Output of a DFT surrogate for known or invented materials (not calculations):

melt-quenched amorphous 58SiO₂·26BaO·16GeO₂; ML-r²SCAN+rVV10 (remark: a learned potential made the glass); density ρ 3.56 g/cm^3
AlMnTi₆ (I-43m); ML-r²SCAN, quasi-harmonic to first order; average linear CTE at 300 K (r2SCAN) 9.1 ×10⁻⁶ K⁻¹
melt-quenched amorphous 72.9SiO₂·10.5Al₂O₃·16.6BaO; ML-r²SCAN (remark: a learned potential made the glass); static k value 6.25
orthorhombic SrZrO₃(010)/Ba₃P₄(110) stack; ML-r²SCAN+rVV10 (remark: this method failed a lab check); W_sep 1.02 J/m^2
AlNi (Pm-3m), (110) surface; ML-r²SCAN; surface energy γ 1.75 J/m^2
MgPdScSn (F-43m); ML-r²SCAN; modulus of rigidity 24.9 GPa
As₄Co₂La₂Tb (C2/m), (001) surface; ML-RPBE; *OH adsorption energy ΔE from RPBE -1.36 eV
O₉Tb₄Y₂ (P2₁/c); ML-r²SCAN (remark: 4f levels left out); predicted band gap Eg 4.59 eV
Ga₂Sr (P-3m1); ML-r²SCAN; bare plasma frequency ωpl 2.67 eV
Ga₅La₃O₁₂ (Ia-3d), La diffusion via vacancies, ion charge: 3, path: the easiest; ML-HSE06 on a learned potential's paths; E_mig 2.54 eV
Ca2PdSb (P21/m), (001) surface; ML-r²SCAN; surface energy γ 0.61 J/m^2
Cr4Hf5SnO18 (P-1); ML-HSEsol (remark: without LO-TO splitting); maximum zone-center phonon frequency (no LO-TO splitting) 787 cm⁻¹
Mo2Tc2C3 (P-6m2); ML-r²SCAN; modulus of rigidity 237 GPa
In0.5625Al0.4375P/In0.125Ga0.875As0.6875Sb0.3125 on Al0.9375Ga0.0625As(110); ML-HSE06 + spin-orbit coupling (remark: this method failed a lab check); valence band offset (In₀.₅₆₂₅Al₀.₄₃₇₅P relative to In₀.₁₂₅Ga₀.₈₇₅As₀.₆₈₇₅Sb₀.₃₁₂₅) -1.23 eV
amorphous Cu87Ta13 oxide; ML-r²SCAN (remark: a learned potential made the glass); static k value 15.3
amorphous Hf70B30 oxynitride with 20% N; ML-r²SCAN with HSE06's shift (remark: a learned potential made the glass; this method failed a lab check); predicted optical band gap Eg from the Tauc plot 4.23 eV
YPt2 on GaAs(110); ML-r²SCAN; interfacial energy σ 0.41 J/m^2
O₂RbTb (I4₁/amd); ML-r²SCAN; isotope-pure κph at T = 300 K, averaged over directions (BTE, r2SCAN) 5.7 W/(m K)
I in hcp Co at 550 K; ML-r²SCAN; grain-boundary segregation free energy ΔG_seg -1.16 eV
BaSe₂ (C2/c), N-on-Se substitution; ML-DD-RSH-CAM (remark: further charges may be stable); trap level Et − Ev (-/0) 1.71 eV
LuN₂Zr₂ (R-3m), (0001) surface; ML-r²SCAN; surface energy γ 2.01 J/m^2
Hg₂O₄Te (C2/c), 300 K; ML-r²SCAN+rVV10; isotopically pure lattice thermal conductivity 2.56 W/(m K)
C₁₂Hf₁₈Te₅ (P-62m); ML-r²SCAN; predicted band gap Eg 0.00 eV
melt-quenched amorphous P₃₂Te₆₈; ML-r²SCAN+rVV10 (remark: a learned potential made the glass); Young's modulus E 20.1 GPa
melt-quenched amorphous Hf₆Te₃₇Se₅₇; ML-r²SCAN+rVV10 (remark: a learned potential made the glass); energy of formation ΔEf -0.04 eV atom⁻¹
SiH₃₆C₂₄S₂O₃ (P-1); ML-HSE06; predicted band gap Eg 4.01 eV
Sb(0001) deposited on HfSiO₄(100) (zircon type); ML-r²SCAN+rVV10 (remark: this method failed a lab check); W_sep 0.35 J/m^2
Al₂Cu₄La (I4/mmm), (110) surface; ML-r²SCAN; vacuum work function 3.52 eV
Ru(0001) deposited on LiGaO₂(100) (β-NaFeO2 type); ML-r²SCAN+rVV10 (remark: this method failed a lab check); W_sep 2.20 J/m^2
EuLa₂O₄ (Fd-3m); ML-PBE0; static relative permittivity 16.0
In₀.₅₆₂₅Ga₀.₄₃₇₅As/In₀.₄₃₇₅Al₀.₅₆₂₅As heterostructure, strained to ZnS₀.₀₆₂₅Te₀.₉₃₇₅ (001); ML-HSE06 + spin-orbit coupling (remark: this method failed a lab check); conduction band offset (In₀.₄₃₇₅Al₀.₅₆₂₅As relative to In₀.₅₆₂₅Ga₀.₄₃₇₅As) 0.64 eV
amorphous SiO₂/HfO₂ gate stack with 75% Nd–25% Y oxide dipole layer; ML-r²SCAN (remark: a learned potential made the glass; this method failed a lab check; the HfO2 is largely crystalline); threshold voltage shift -0.545 V